Surrogate-model predictions

| Crystal | Space group | System | Functional | Remark | Result |
|---|---|---|---|---|---|
| 4H-SiC | - | complex formed by interstitial vanadium and interstitial Be | estimated HSE | - | binding energy of the complex for neutral defects (positive = bound) 1.33 eV |
| crystalline InGaZnO4, with Ga and Zn ordered in rows | - | complex of a single O vacancy and K at an interstitial site at nearest-neighbour separation | ML-predicted HSE06 | - | binding energy (positive if they attract) (v_O(0) + K_i(+1) → v_O–K_i(+1)) 0.33 eV |
| monoclinic HfO2 | - | Nb_Hf-Ti_Hf pair | ML-HSE06 | - | complex binding energy, Nb_Hf(0) + Ti_Hf(-1) → Nb_Hf–Ti_Hf(-1) 0.09 eV |
| hexagonal La2O3 | P-3m1 | Si at a La site beside Sc replacing a La atom | estimated HSE06 | - | binding energy with pair and constituents neutral 0.16 eV |
| α-Al2O3 | R-3c | complex of a C_Al substitution and a Fe_Al substitution | ML-HSE06 | - | binding energy (positive if they attract) (C_Al(+2) + Fe_Al(+1) → C_Al–Fe_Al(+3)) 0.14 eV |
| wurtzite ZnO | P63mc | Na_Zn substitutional defect and a single Na atom replacing Zn side by side | ML-predicted HSE06 | shallow levels aren't counted | ε(-1/-2) above the valence band maximum 0.49 eV |
| wurtzite GaN | - | F on N's site next to a vacancy of N | surrogate HSE06 | - | Fermi-level-dependent binding energy at the conduction band's bottom 0.88 eV |
| Sc2O3 | - | Hf on the Sc site paired with a Sc vacancy in the -2 charge state, bixbyite | ML-HSE06 | - | migration barrier 3.04 eV |
| bixbyite In2O3 | - | Fe atom at an interstitial site paired with a Ni_i interstitial | estimated HSE06 | shallow levels aren't counted | +1/0 level, VBM-referenced 2.56 eV |
| orthorhombic YF3 | - | mobile interstitial As [+3] | surrogate r2SCAN | - | energy barrier for diffusion (excluding formation) 1.72 eV |
| quartz (SiO2) | P3221 | pair made of an Ag substitutional on Si and a vanadium interstitial | ML-hybrid DFT (HSE06) | shallow levels aren't counted | transition level above valence band (+2/+1) 0.26 eV |
| monoclinic ZrO2 | - | Re_Zr-Sr_Zr pair | ML-estimated HSE06 | shallow levels aren't counted | transition level above valence band (-1/-2) 4.1 eV |
| silicon | - | Zn at a site normally held by Si adjacent to a single In atom replacing Si | ML-estimated HSE06 | shallow levels aren't counted | thermodynamic charge transition level (0/-1) from the valence band 0.51 eV |
| fluorite CaF2 | - | complex of a C_F substitution and a N_i interstitial | ML-estimated HSE06 | shallow levels aren't counted | ε(+6/+4) above the valence band maximum 0.93 eV |
| rhombohedral LaAlO3 | R-3c | K_Al-Ni_La complex | estimated HSE06 | - | stabilization energy of the pair in K_Al(0) + Ni_La(-1) → K_Al–Ni_La(-1) 1.66 eV |
| cubic diamond (C) | - | P in place of one C atom paired with a Fe atom at an interstitial site | estimated HSE06 | - | fixed-charge binding energy for P_C(+1) + Fe_i(+1) → P_C–Fe_i(+2) -1.23 eV |